Y₇P₃ [P6₃mc, no. 186] was studied in ML-r2SCAN+rVV10, where its absorptive part of the interband relative permittivity at 2 eV equals 11.2.
Within ML-r2SCAN+rVV10, V2Ga5Au5 [C2/m] is found to have an abs(P(EF)) of 0.3 %.
Within ML-r2SCAN+rVV10 shifted to the HSE06 gap, C₁₅H₂₀O₃ [P-1, no. 2] is found to have a predicted absorption onset energy minus bandgap of 0.057 eV.
Within ML-r²SCAN, AlCuPdBa [P4/nmm, no. 129] is found to have a −Re(ε)/Im(ε) at a wavelength of 633 nm of 0.92.